Surrogate-model predictions

Calculations on TiSi(210) deposited on HfS₃(001) with surrogate r2SCAN+rVV10 (remark: this method failed a lab check: work of separation) yield a work of separation W_sep of 1 J/m^2.
With surrogate r2SCAN+rVV10, we obtain for Ca₄Al₆O₁₃(100) deposited on AgInTe₂(001) a work of separation W_sep of 0.59 J/m^2.